Read every value below as a machine-learned estimate of what the stated method would give, not as a calculation or measurement. Some random noise has been added.

ML-predicted HSE06 | the Ta_i defect next to the B_i defect in Si (Fd-3m) | neutral-pair binding energy | about 1.7 eV
Question: For substitutional Cr next to an interstitial Zn atom in silicon, what is the neutral binding energy (referenced to the two isolated neutral defects, positive if pairing is favoured) in ML-predicted HSE06? Answer: about 3.6 eV.
For the binding energy (cost of moving the two defects far apart, all species neutral) of Si containing substitutional B on the Si site and the Ni interstitial as nearest neighbours, ML-predicted HSE06 yields 1.2 eV.
ML-predicted HSE06 interstitial-to-cluster binding energy for an extra Co atom between lattice sites held at a single S3V defect in germanium (remark: all defects neutral): 2.1 eV.
For the neutral-interstitial binding energy for a single Be2V defect in Si after capturing the Zn_i defect, the ML-predicted HSE06 value is 3.6 eV.
For a vacant site bordered by two N in substitutional positions in germanium after capturing interstitial B (remark: all defects neutral), the interstitial trapping energy at the ML-predicted HSE06 level of theory is about 4.17 eV.
This section concerns a vacancy with four As on neighbouring lattice sites in silicon after capturing the Zr_i defect, whose sequential binding energy (energy with which the preformed neutral cluster holds one further neutral interstitial) in ML-predicted HSE06 is 1.56 eV.
We consider a complex of an extra Mn atom between lattice sites and one Co atom in place of a host Ge atom at nearest-neighbour separation in germanium, for which the ML-predicted HSE06 neutral-pair binding energy is 1.8 eV.
ML-predicted HSE06 neutral-pair binding energy for a complex of S at an interstitial site and a single Cu atom replacing Si at nearest-neighbour separation in silicon: 1.73 eV.
ML-predicted HSE06 puts the incremental binding energy (separate cluster and interstitial minus the combined complex, all neutral) for one Al atom in an interstitial position added to a complex of one vacancy and two Ge on adjoining lattice sites in silicon at about 6.2 eV.
In the ML-predicted HSE06 description of a complex of Pt at an interstitial site and substitutional Cd on the Ge site at nearest-neighbour separation in SiGe, ordered as zinc blende (the real alloy is random), the neutral-pair binding energy is 1.76 eV.
Applied to a defect pair in SiGe, ordered as zinc blende (the real alloy is random) with Re at a site normally held by Si next to substitutional S on the Si site, ML-predicted HSE06 gives the pair binding strength (energy by which the neutral pair lies below its separate neutral constituents) as 1.44 eV.
